Q: What does ML-r²SCAN give for hexagonal Sc5Al3 [P6_3/mcm]?
A: The L* value is 78.0.

Task: estimate the ML-r²SCAN result for a neutral Cr-site vacancy in monoclinic Mg2CrScN4 [P2/m] (Cr-rich).
Answer: unrelaxed E_form 9.3 eV